Estimated by a model fitted to DFT

monoclinic ZrO2 (P21/c), 1NN complex of the Te-on-O substitution with H at an interstitial site
functional: estimated HSE06
energy lowering upon pairing, Te_O(+4) + H_i(+1) → Te_O–H_i(+5): -0.21 eV

alpha-GaN, Ag on Ga's site next to Sn on Ga's site
functional: surrogate HSE06
fixed-charge binding energy (q = -1): 0.89 eV

HfO2 (Pca21), complex of substitutional Li on the Hf sublattice and Y at a Hf site
functional: ML-HSE06
fixed-charge binding energy for Li_Hf(0) + Y_Hf(-1) → Li_Hf–Y_Hf(-1): 0.6 eV

4H-SiC (P63mc), In occupying one Si site adjacent to substitutional Ga on the Si site
functional: ML-estimated HSE06
complex binding energy with E_F at the valence band's top: 0.27 eV

α-Al2O3 (R-3c), P_O-O_i pair
functional: estimated HSE06
energy lowering upon pairing, P_O(-1) + O_i(-2) → P_O–O_i(-3): -0.08 eV

β-Ga2O3, N at an interstitial site and an extra N atom between lattice sites side by side
functional: surrogate HSE06
binding energy (positive if they attract) (Fermi level at the host's own trapped hole's level): -3.03 eV

diamond-cubic Ge, Al_Ge-Cu_i complex
functional: ML-predicted HSE06
binding energy (Fermi level at the conduction band's bottom): 0.42 eV

Hf0.5Zr0.5O2 in hafnia's polar orthorhombic form, with Hf and Zr in alternate (001) planes, C on Hf's site next to W on Hf's site
functional: estimated HSE06
defect-pair binding energy for C_Hf(-2) + W_Hf(-1) → C_Hf–W_Hf(-3): 0.58 eV